Output of a DFT surrogate for real and hypothetical materials:

Within an ML model of a learned potential, amorphous As86Al9Ti5 oxynitride with 30% N is found to have a volumetric mass density of 3.97 g/cc. Within ML-HSE06 with spin–orbit coupling, In0.75Ga0.25As0.8125Sb0.1875/InAs, pseudomorphic on InP(001) (remark: this method failed a lab check) is found to have a hole barrier from In0.75Ga0.25As0.8125Sb0.1875 into InAs of 0.19 eV. Within ML-r²SCAN, Sn3Ni3V3YGe3 in P6/mmm is found to have a predicted band gap of 0.00 eV. Ga2MgSiN4 in I-42m was studied in ML-HSE06, where its predicted band gap equals 4.18 eV. Within ML-r2SCAN+rVV10, NiMg5Li6Te8 in P1 is found to have a heat of formation of -0.96 eV/atom. Within ML-r²SCAN, the (001) facet of Ir2ThCa in P4/mmm is found to have a work function φ of 1.99 eV. C2H3F2NO in P2_1/c was studied in ML-r2SCAN+rVV10, where its predicted band gap equals 4.99 eV. a film of a-Si0.9In0.1O1.95 on GaN was studied in ML-r2SCAN with hybrid band edges (remark: a learned potential made the glass; this method failed a lab check), where its CBO (Si0.9In0.1O1.95 minus GaN) equals 2.45 eV.